Machine-learning estimates, not calculations

Crystal  Functional  Remark  Work of separation [J/m²]
NaN₃(011̄2) covered by Tm(101̄0)  surrogate r2SCAN+rVV10  this method failed a lab check: work of separation  1.33
P-3m1 AgScSe2(10-10) on Fm-3m Na2S(111)  surrogate r2SCAN+rVV10  -  0.33
In₂Ge₂O₇(010) covered by In(110)  surrogate r2SCAN+rVV10  this method failed a lab check: work of separation  1.38
TiH₂(112) covered by TbAs(100)  surrogate r2SCAN+rVV10  -  1.41
TiN(001) bonded to WO₃(001)  surrogate r2SCAN+rVV10  this method failed a lab check: a work of adhesion's change between two substrates  1.29
P-3m1 SnSe2(0001) on F-43m BP(111)B  surrogate r2SCAN+rVV10  -  0.76
R-3 Ba2BiSbO6(10-14) on Fm-3m KI(110)  surrogate r2SCAN+rVV10  -  0.36
Co(0001) on PtSi(111) (MnP structure)  surrogate r2SCAN+rVV10  this method has passed no lab check, and failed one on pairs that react  3.29
Ag₂O(110) covered by SrF₂(110)  surrogate r2SCAN+rVV10  -  0.81
YPd₃(100) covered by Sr₂Nb₅O₉(001)  surrogate r2SCAN+rVV10  -  2.42
Fm-3m Ir(111) on Fd-3m LaMg2(111)  surrogate r2SCAN+rVV10  -  4.01
MoB₂(101̄4) covered by WB(001)  surrogate r2SCAN+rVV10  -  3.62